These calculated values have been blurred a little, so none is exact

| crystal | system | theory | long-range migration barrier (along [0 0 1]) [eV] |
|---|---|---|---|
| HfZrO4 | P interstitial [-1], ordered ferroelectric | approximate r2SCAN | 0.41 |